Machine-learning estimates, not calculations

ML-estimated DFT-HSE06 predicts that As on Zr's site next to Sc on Zr's site in monoclinic ZrO2 (P21/c) has a pair binding energy (positive = bound) for Fermi level in the middle of the gap of 0.35 eV. ML-estimated DFT-HSE06 predicts that a defect pair of a W dopant on an In site and a W dopant on an In site in bixbyite In₂O₃ has a pair binding energy (positive = bound) for W_In³⁺ + W_In³⁺ + 2 e⁻ → (W_In-W_In)⁴⁺ of -0.97 eV. estimated DFT-HSE06 gives a defect pair of a P dopant on an As site and F in an interstitial position in zinc-blende GaAs a pair binding energy (positive = bound) for P_As⁰ + Fᵢ⁺ → (P_As-Fᵢ)⁺ of 0.35 eV. ML-estimated DFT-HSE06 gives a defect pair of an Ag dopant on a Ga site and a Zn dopant on a Ga site in zinc-blende GaP (F4̄3m) a pair binding energy (positive = bound) for Ag_Ga²⁻ + Zn_Ga⁻ → (Ag_Ga-Zn_Ga)³⁻ of -0.67 eV. ML-DFT-HSE06 predicts that a defect pair of an Al dopant on a C site and an As dopant on a C site in zinc-blende SiC has a pair binding energy (positive = bound) for Fermi level in the middle of the gap of 0.18 eV. surrogate DFT-HSE06 gives a defect pair of a F dopant on a N site and Li in an interstitial position in wurtzite GaN (P6₃mc) a pair binding energy (positive = bound) for F_N⁰ + Liᵢ⁺ → (F_N-Liᵢ)⁺ of 0.44 eV. ML-predicted DFT-HSE06 gives a defect pair of a substitutional Bi dopant and Cl in an interstitial position in Ge-I a pair binding energy (positive = bound) for Fermi level at the conduction band minimum of 0.41 eV. ML-estimated DFT-HSE06 predicts that a defect pair of a Te dopant on a N site and O in an interstitial position in 2H-AlN has a pair binding energy (positive = bound) for neutral pair from neutral constituents of 3.27 eV. ML-predicted DFT-HSE06 predicts that a defect pair of a Ta dopant on an Al site and Na in an interstitial position in B3 AlAs has a pair binding energy (positive = bound) for neutral pair from neutral constituents of 0.28 eV. ML-estimated DFT-HSE06 predicts that a defect pair of a B dopant on a Be site and a Ga dopant on a Be site in bromellite (BeO) has a pair binding energy (positive = bound) for B_Be²⁻ + Ga_Be⁻ → (B_Be-Ga_Be)³⁻ of 1.49 eV. ML-DFT-HSE06 predicts that a defect pair of a Te dopant on a N site and K in an interstitial position in beta-Si₃N₄ has a pair binding energy (positive = bound) for Fermi level at the valence band maximum of -0.6 eV. ML-DFT-HSE06 gives a defect pair of a Ba dopant on a Sn site and a Sn vacancy in rutile SnO₂ (P4₂/mnm) a pair binding energy (positive = bound) for Ba_Sn⁻ + V_Sn⁰ → (Ba_Sn-V_Sn)⁻ of 2.76 eV. ML-estimated DFT-HSE06 predicts that a defect pair of a substitutional Ga dopant and N in an interstitial position in Si-I has a pair binding energy (positive = bound) for neutral pair from neutral constituents of 1.43 eV. surrogate DFT-HSE06 gives a defect pair of a Ca dopant on a Zn site and a Sc dopant on a Zn site in zinc-blende ZnS a pair binding energy (positive = bound) for Fermi level at the conduction band minimum of 0.08 eV. surrogate DFT-HSE06 gives a defect pair of a substitutional In dopant and a substitutional Sn dopant in diamond (C) a pair binding energy (positive = bound) for neutral pair from neutral constituents of -0.02 eV. ML-DFT-HSE06 predicts that a defect pair of a Lu dopant on a Cu site and a Cu vacancy in cuprite (Cu₂O) has a pair binding energy (positive = bound) for Fermi level at the conduction band minimum of 0.53 eV. ML-estimated DFT-HSE06 predicts that vanadium (V, which isn't a vacancy) on Ge's site next to a vacancy of Ge in zinc-blende SiGe (F-43m) (an ordered alloy) has a pair binding energy (positive = bound) for vanadium_Ge⁺ + V_Ge⁻ → (vanadium_Ge-V_Ge)⁰ of 0.73 eV. ML-DFT-HSE06 gives Ge on In's site next to a vacancy of As in CuAu-I ordered InGaAs2 (P-4m2) (an ordered alloy) a pair binding energy (positive = bound) for Ge_In⁺ + V_As⁺ → (Ge_In-V_As)²⁺ of -0.33 eV. surrogate DFT-HSE06 gives a defect pair of a C dopant on a Se site and an Y dopant on a Zn site in zinc-blende ZnSe a pair binding energy (positive = bound) for C_Se⁰ + Y_Zn⁺ → (C_Se-Y_Zn)⁺ of 0.49 eV. ML-estimated DFT-HSE06 gives a defect pair of a Ga dopant on a P site and a Se dopant on a P site in ZB InP a pair binding energy (positive = bound) for Ga_P²⁻ + Se_P⁺ → (Ga_P-Se_P)⁻ of 0.53 eV. ML-DFT-HSE06 gives a defect pair of a C dopant on a La site and a Mn dopant on an Al site in rhombohedral perovskite LaAlO₃ a pair binding energy (positive = bound) for Fermi level at the valence band maximum of -0.26 eV. estimated DFT-HSE06 gives a defect pair of a Mg dopant on a B site and a P dopant on a N site in hexagonal BN a pair binding energy (positive = bound) for Mg_B⁺ + P_N²⁺ + h⁺ → (Mg_B-P_N)⁴⁺ of 4.26 eV. ML-estimated DFT-HSE06 predicts that a defect pair of an O dopant on a Se site and Co in an interstitial position in 2H-WSe₂ has a pair binding energy (positive = bound) for O_Se⁰ + Coᵢ⁰ → (O_Se-Coᵢ)⁰ of 0.09 eV. ML-predicted DFT-HSE06 predicts that a defect pair of a Mn dopant on a Hf site and N in an interstitial position in ferroelectric orthorhombic HfO₂ has a pair binding energy (positive = bound) for Mn_Hf²⁺ + Nᵢ³⁺ → (Mn_Hf-Nᵢ)⁵⁺ of 0.28 eV. ML-estimated DFT-HSE06 gives a defect pair of a Nb dopant on a Ge site and a W dopant on a Ge site in hexagonal GeO₂ a pair binding energy (positive = bound) for Nb_Ge⁰ + W_Ge⁰ → (Nb_Ge-W_Ge)⁰ of 0.57 eV. surrogate DFT-HSE06 predicts that a defect pair of a Zr dopant on a Mo site and a S vacancy in 2H-MoS₂ has a pair binding energy (positive = bound) for Zr_Mo²⁻ + V_S⁰ → (Zr_Mo-V_S)²⁻ of 0.19 eV. ML-estimated DFT-HSE06 predicts that a defect pair of a Hf dopant on an Y site and a Sn dopant on an Y site in C-type Y₂O₃ has a pair binding energy (positive = bound) for neutral pair from neutral constituents of 2.19 eV. ML-DFT-HSE06 predicts that a defect pair of a S dopant on an O site and Co in an interstitial position in hafnon (HfSiO₄) has a pair binding energy (positive = bound) for Fermi level at the valence band maximum of -3.03 eV. ML-DFT-HSE06 predicts that a defect pair of a Ba dopant on a La site and a F dopant on an O site in hexagonal La₂O₃ has a pair binding energy (positive = bound) for Ba_La⁰ + F_O⁺ → (Ba_La-F_O)⁺ of 0.24 eV. surrogate DFT-HSE06 gives a defect pair of an O dopant on a S site and a Sc dopant on a W site in 2H-WS₂ (P6₃/mmc) a pair binding energy (positive = bound) for O_S⁰ + Sc_W²⁻ → (O_S-Sc_W)²⁻ of 0.54 eV. ML-DFT-HSE06 predicts that a defect pair of an Ag dopant on a Ga site and a Na dopant on a Ga site in β-Ga₂O₃ (C2/m) has a pair binding energy (positive = bound) for neutral pair from neutral constituents of 1.1 eV. estimated DFT-HSE06 gives a defect pair of a Se dopant on a Sb site and a W dopant on a Ga site in cubic GaSb a pair binding energy (positive = bound) for Se_Sb⁺ + W_Ga⁻ → (Se_Sb-W_Ga)⁰ of 0.66 eV.